Estimates, from a fitted model

For each compound: ML-estimated a-axis length [Å]; ML-estimated enthalpy of formation from the elements [eV/atom]; ML-estimated highest phonon frequency [cm⁻¹]; ML-estimated room-temperature thermal conductivity [W/m·K]; ML-estimated melting point [K]
TiRe2 (P63/mmc): 4.459 -0.32 299 19.9 2829
Li3TbGe2O7 (P63/mcm): 8.31 -2.53 855 2.55 1557
Co2Fe0.96Cr0.04Si (Fm-3m): 5.731 -0.39 332 54 1534
YbMg2P2 (P-3m1): 4.225 -1.14 323 4.12 1803
Ho0.72Tm0.24Te (Fm-3m): 7.35 -1.63 170 9.1 2054
Ba2InOsO6 (P-3m1): 6.84 -2.27 769 2.92 1944
Cd2Se3 (I41md): 8.96 -0.47 225 1.12 997
Er0.99Yb0.01Pd2Si2 (I4/mmm): 4.089 -0.93 444 30.2 1847
Mn2.79Pt0.21In (P-43m): 6.095 -0.08 245 5.2 1345
Nd0.85CoMg4.15 (F-43m): 10.58 -0.11 290 10.1 941
Sm(FeSi)2 (I4/mmm): 3.973 -0.59 405 12.4 1789
HfSn2Ni2 (I4/mmm): 4.437 -0.44 261 22.9 1526
NiGa2 (P4/mmm): 4.820 -0.34 236 70 1042
DyCoAl4Si2 (R-3m): 4.023 -0.51 409 25.0 1471
LaSi2Ni5 (I4/mmm): 6.146 -0.58 371 14.6 1558
Y0.05Bi0.95AsO4 (I41/amd): 6.45 -1.49 864 2.41 1291
TmTeAsSe3 (P4/nmm): 6.31 -0.88 253 0.95 1043
K3Cr2Br9 (P63/mmc): 7.36 -1.45 280 0.64 856
Gd5Sn3I (P63/mcm): 9.12 -1.00 177 2.32 1822
Fe4Gd5Rh12Si6Zr5 (P4/mmm): 5.652 -0.87 365 10.4 1764
Er4MnGa12 (Im-3m): 8.75 -0.53 249 18.3 1262
NiPdSi (P-62m): 6.31 -0.61 402 18.2 1415
BaAg1.58In0.42P2 (I4/mmm): 4.545 -0.61 300 1.70 1327
V0.19Nb1.81SC (P63/mmc): 3.333 -0.91 628 17.2 2255